tetragonal zirconium titanate (space group I4_1/a), zirconium vacancy (V_Zr), under the most favorable growth conditions for the defect | ML-r²SCAN with HSE06 band edges (remark: further charges may be stable) | defect formation enthalpy with the Fermi energy at midgap: 3.16 eV